Surrogate-model predictions

Within surrogate r2SCAN+rVV10, a cubic LuS(100)/cubic NdSe(100) junction is found to have an interface separation energy of 0.83 J/m^2.